Properties predicted by machine learning for known or invented materials (not calculations):

With ML-r2SCAN, we obtain for C6HN2OS4 [Fdd2, no. 43] a room-temperature resistivity of 95 μΩ-cm.
With ML-PBEsol with spin–orbit coupling, we obtain for intermetallic Y2Zn3Sn [Pmm2, no. 25] a room-temperature resistivity of 32 μΩ-cm.
Calculations on intermetallic Zr2MoIn [Fm-3m, no. 225] with ML-r2SCAN yield a room-temperature resistivity of 37 μΩ-cm.
Calculations on the ruthenium silicide Ru5Si3 [I4/mcm, no. 140] with ML-r2SCAN yield a room-temperature resistivity of 86 μΩ-cm.
Calculations on Ca2ErCu2Si2S [R-3m, no. 166] with ML-PBEsol yield a room-temperature resistivity of 24 μΩ-cm.
With ML-r2SCAN, we obtain for the manganese iron nickel boride Mn4Fe3NiB4 [P1, no. 1] a room-temperature resistivity of 66 μΩ-cm.
Calculations on intermetallic Ba3Sr6Ir [Cmcm, no. 63] with ML-r2SCAN yield a room-temperature resistivity of 62 μΩ-cm.
Calculations on V2MoH [I-4m2] with ML-r2SCAN yield a room-temperature resistivity of 13 μΩ-cm.
With ML-r2SCAN, we obtain for Ac5Sn10Ge2Rh2Au2 [R3m] a room-temperature resistivity of 69 μΩ-cm.
Calculations on intermetallic Ag2CuIn [F-43m, no. 216] with ML-r2SCAN yield a room-temperature resistivity of 6 μΩ-cm.
With ML-r2SCAN, we obtain for MgIr3Si7 [R-3c] a room-temperature resistivity of 64 μΩ-cm.
Calculations on the scandium bismuth oxide Sc3BiO [I4/mmm, no. 139] with ML-r2SCAN yield a room-temperature resistivity of 74 μΩ-cm.
Calculations on the barium rhodium arsenide BaRh5As3 [Cmcm, no. 63] with ML-r2SCAN yield a room-temperature resistivity of 104 μΩ-cm.
With ML-r2SCAN, we obtain for intermetallic YCu9Al4 [I4/mcm, no. 140] a room-temperature resistivity of 21 μΩ-cm.
With ML-PBEsol, we obtain for Ti3Be7Si2 [C2/m] a room-temperature resistivity of 19 μΩ-cm.
Calculations on the silver calcium oxide AgCaO2 [P6_3/mmc, no. 194] with ML-PBEsol yield a room-temperature resistivity of 53 μΩ-cm.